Estimates for ideal, clean interfaces

When Ag (110) deposited on CoGe$_{2}$ (110) is calculated with estimated r2SCAN+rVV10, the work of interfacial separation is 2.12 J/m2. When α-W (111) deposited on RbTmS$_{2}$ (10$\bar{1}$4) is calculated with estimated r2SCAN+rVV10 (remark: this method failed a lab check: work of separation), the work of interfacial separation is 1.74 J/m2. We ran estimated r2SCAN+rVV10 on TaIrTe$_{4}$ (001) deposited on Ni (100) and found that its work of interfacial separation is 1.75 J/m2. When hexagonal Co (0001) deposited on BaCO$_{3}$ (100) is calculated with estimated r2SCAN+rVV10 (remark: this method failed a lab check: work of separation), the work of interfacial separation is 0.51 J/m2. We ran estimated r2SCAN+rVV10 on Cmcm Ta3N5(001) on I4/mmm RbAgO(110) and found that its work of interfacial separation is 1.59 J/m2. When PtCoO$_{2}$ (01$\bar{1}$2) deposited on KErS$_{2}$ (10$\bar{1}$4) is calculated with estimated r2SCAN+rVV10 (remark: this method failed a lab check: work of separation), the work of interfacial separation is 0.92 J/m2. When NbRu (101) deposited on In$_{2}$Ge$_{2}$O$_{7}$ (110) is calculated with estimated r2SCAN+rVV10 (remark: this method failed a lab check: work of separation), the work of interfacial separation is 2.6 J/m2. When NbC (100) deposited on CoPt (101) is calculated with estimated r2SCAN+rVV10, the work of interfacial separation is 2.67 J/m2. When VNi$_{3}$ (101) deposited on TlSbTe$_{2}$ (10$\bar{1}$4) is calculated with estimated r2SCAN+rVV10 (remark: this method failed a lab check: work of separation), the work of interfacial separation is 3.04 J/m2. We ran estimated r2SCAN+rVV10 on CuGaSe$_{2}$ (103) deposited on LuPO$_{4}$ (110) and found that its work of interfacial separation is 0.36 J/m2. When LiZnP (110) deposited on Bi$_{2}$MgO$_{6}$ (110) is calculated with estimated r2SCAN+rVV10, the work of interfacial separation is 3.38 J/m2. When CuAu (101) on a MoN (10$\bar{1}$0) substrate is calculated with estimated r2SCAN+rVV10 (remark: this method has passed no lab check, and failed one on pairs that react), the work of separation (WoS) is 2.17 J/m2. When I-42d CdGeAs2(110) on Fddd Ag2SO4(011) is calculated with estimated r2SCAN+rVV10, the work of interfacial separation is 0.88 J/m2. We ran estimated r2SCAN+rVV10 on Pt$_{2}$Ge$_{3}$ (100) deposited on hexagonal CdS (10$\bar{1}$0) (remark: this method failed a lab check: work of separation) and found that its work of interfacial separation is 1.15 J/m2. We ran estimated r2SCAN+rVV10 on TiO (20$\bar{1}$) deposited on GaGeTe (0001) (remark: this method failed a lab check: work of separation) and found that its work of interfacial separation is 0.79 J/m2. We ran estimated r2SCAN+rVV10 on SmSF (001) deposited on PrScO$_{3}$ (100) and found that its work of interfacial separation is 1.25 J/m2.